Output of a DFT surrogate for known or invented materials (not first-principles results).

When PbSi4Te4Se in #160 is calculated with ML-r2SCAN meta-GGA, the effective mass of holes is 0.186 m0.